amorphous Hf86Si14 oxide / ML-r2SCAN+rVV10 (remark: a learned potential made the glass) / Young's modulus: 138 GPa
amorphous 60Ta₂O₅·13.9Al₂O₃·26.1SiO₂ / ML-r2SCAN+rVV10 (remark: a learned potential made the glass) / Young's modulus: 86 GPa
amorphous As₂₀Te₆₄Se₁₆ / ML-r2SCAN+rVV10 (remark: a learned potential made the glass) / Young's modulus: 18.2 GPa
amorphous 39.9Al₂O₃·42HfO₂·18.2SiO₂ / ML-r2SCAN+rVV10 (remark: a learned potential made the glass) / Young's modulus: 140 GPa